Surrogate-model predictions

rhombohedral BiAlO3(11-20)/hexagonal AlN(10-10) by ML-predicted r2SCAN+rVV10 → W_sep 2.53 J/m2
Pm-3m ZrRu(100) on P42/mnm RuO2(110) by ML-predicted r2SCAN+rVV10 → W_sep 6.02 J/m2
Cmcm SrSn(010) on P21/m TaS3(10-1) by ML-predicted r2SCAN+rVV10 → W_sep 0.92 J/m2
tetragonal Nb4N5(100)/cubic Ir(111) by ML-predicted r2SCAN+rVV10 → W_sep 3.22 J/m2
orthorhombic CaZrO3(100)/cubic NaCl(100) by ML-predicted r2SCAN+rVV10 → W_sep 0.49 J/m2
CrB-type TaB(010)/orthorhombic NiSi(011) by ML-predicted r2SCAN+rVV10 → W_sep 4.59 J/m2
cubic PdCu3(100)/ferroelectric orthorhombic ZrO2(100) by ML-predicted r2SCAN+rVV10 (remark: this method failed a lab check: work of separation) → W_sep 1.31 J/m2
Ia-3 Dy2O3(110) on P21/m HfSe3(001) by ML-predicted r2SCAN+rVV10 → W_sep 0.49 J/m2